Estimates for ideal, clean interfaces

1. P6/mmm YGa2(11-20) on R-3m MoB2(01-12): surrogate r2SCAN+rVV10 work of interfacial separation 3.24 J/m^2
2. P21/m HfTe3(001) on Aem2 Ta3S2(010): surrogate r2SCAN+rVV10 work of interfacial separation 0.31 J/m^2
3. P4/nmm CaHCl(001) on R-3 La4Ti3O12(10-14): surrogate r2SCAN+rVV10 work of interfacial separation 0.61 J/m^2
4. Ce(001)–Mo₂N(100) interface: surrogate r2SCAN+rVV10 (remark: this method has passed no lab check, and failed one on pairs that react) work of separation (WoS) 3.24 J/m^2
5. Fm-3m ScB12(100) on P6/mmm NbAu2(10-11): surrogate r2SCAN+rVV10 work of interfacial separation 3.04 J/m^2
6. P4/nmm ZrSiS(001) on Fm-3m Cu(111): surrogate r2SCAN+rVV10 work of interfacial separation 1.29 J/m^2
7. Fm-3m DyH2(111) on P-3m1 Ta2C(0001): surrogate r2SCAN+rVV10 work of interfacial separation 2.59 J/m^2
8. P42/mnm Ti2N(110) on P63mc CdSe(11-20): surrogate r2SCAN+rVV10 (remark: this method failed a lab check: work of separation) work of interfacial separation 2.49 J/m^2
9. MnPd(110)/LaCd(110) interface: surrogate r2SCAN+rVV10 work of interfacial separation 2.53 J/m^2
10. VB(010)/PrOI(001) interface: surrogate r2SCAN+rVV10 (remark: this method failed a lab check: work of separation) work of interfacial separation 0.72 J/m^2
11. PtGe(101)/ZnF₂(110) interface: surrogate r2SCAN+rVV10 (remark: this method failed a lab check: work of separation) work of interfacial separation 0.66 J/m^2
12. P6/mmm NbAu2(10-11) on P63/mmc Tc(0001): surrogate r2SCAN+rVV10 work of interfacial separation 4.15 J/m^2
13. SrAg₅(112̄1)/Ta₃N₅(110) interface: surrogate r2SCAN+rVV10 (remark: this method failed a lab check: work of separation) work of interfacial separation 1.38 J/m^2
14. HoRh(100)/MgGeP₂(110) interface: surrogate r2SCAN+rVV10 (remark: this method failed a lab check: work of separation) work of interfacial separation 3.23 J/m^2
15. LaMg₂(100)/TaIr₃(100) interface: surrogate r2SCAN+rVV10 work of interfacial separation 3.83 J/m^2
16. I41md TaP(103) on I-42d SiO2(100): surrogate r2SCAN+rVV10 (remark: this method failed a lab check: work of separation) work of interfacial separation 1.73 J/m^2